Surrogate-model predictions for real and hypothetical materials:

In3AlSb4(102) surface (I-42m) by ML-r²SCAN -> ionisation energy 4.86 eV
La2Hf3O9 (P-3c1), (0001) surface by ML-r²SCAN -> ionisation energy 5.81 eV
Rb2Ba2SnB2S11(100) surface (C2/c) by ML-r²SCAN+rVV10 -> ionisation energy 4.87 eV
Cs2TlIrCl6 (Fm-3m), (110) surface by ML-r²SCAN+rVV10 -> ionisation energy 5.62 eV
Pb2CdWO6 (C2/c), (100) surface by ML-r²SCAN -> ionisation energy 5.62 eV
GaZr2TaO8 (I-4), (120) surface by ML-r²SCAN -> ionisation energy 7.11 eV
NaScMo2O8(010) surface (P2/c) by ML-r²SCAN -> ionisation energy 7.60 eV
Na3SbO (Cmc21), (100) surface by ML-r²SCAN+rVV10 -> ionisation energy 2.70 eV
Sr3Sc3FeSiO12(101) surface (Pnma) by ML-r²SCAN+U+rVV10 -> ionisation energy 5.51 eV
Ga5As3Se3(110) surface (Cm) by ML-r²SCAN+rVV10 -> ionisation energy 5.65 eV
Zn2PdO4 (Cmmm), (041) surface by ML-r²SCAN+rVV10 -> ionisation energy 5.99 eV
Zn2TeSe(0001) surface (P3m1) by ML-r²SCAN -> ionisation energy 5.50 eV
CoGa2S4(112) surface (I-42m) by ML-r²SCAN+rVV10 -> ionisation energy 6.09 eV
Rb2Ga2Si2Sb2As2O15 (P21/c), (001) surface by ML-r²SCAN -> ionisation energy 5.38 eV
Y2Mn3O9(10-10) surface (P6_3/mcm) by ML-r²SCAN -> ionisation energy 5.88 eV
CuBe3BO5 (P3m1), (10-13) surface by ML-r²SCAN -> ionisation energy 4.40 eV
TlBiF4(100) surface (P2_1/m) by ML-r²SCAN+rVV10 -> ionisation energy 6.30 eV
Sr5MoO8 (C2/m), (11-1) surface by ML-r²SCAN -> ionisation energy 3.89 eV
ScTaO4(11-1) surface (P2_1/c) by ML-r²SCAN -> ionisation energy 7.61 eV
ErAgTe2(201) surface (P-42_1m) by ML-r²SCAN (remark: 4f levels left out) -> ionisation energy 5.21 eV
BaMgO2(210) surface (Fd-3m) by ML-r²SCAN+rVV10 -> ionisation energy 3.30 eV
Ba2PuTiO6(100) surface (Fm-3m) by ML-r²SCAN -> ionisation energy 3.19 eV
Rb5Gd2Sc3O10(011) surface (Cmcm) by ML-r²SCAN+rVV10 -> ionisation energy 3.62 eV
Rb6SI4(11-20) surface (R-3c) by ML-r²SCAN+rVV10 -> ionisation energy 3.73 eV
Rb3H2I(01-12) surface (P-3m1) by ML-r²SCAN+rVV10 -> ionisation energy 4.13 eV
Na7Cd3HS7(010) surface (P2_1/c) by ML-r²SCAN+rVV10 -> ionisation energy 4.64 eV
Tl2ZnSnTe4(112) surface (I-42m) by ML-r²SCAN+rVV10 -> ionisation energy 5.10 eV
Mg2SeS (P4/mmm), (111) surface by ML-r²SCAN -> ionisation energy 5.62 eV
InWO4F(20-1) surface (C2/m) by ML-r²SCAN -> ionisation energy 8.65 eV
RbAsCl4(001) surface (P2_1) by ML-r²SCAN -> ionisation energy 7.00 eV
Be4Al7CrO16(201) surface (Pm) by ML-r²SCAN -> ionisation energy 5.64 eV
ErV2CoAgAuO9(301) surface (P2_1) by ML-r²SCAN+U+rVV10 (remark: 4f levels left out) -> ionisation energy 6.41 eV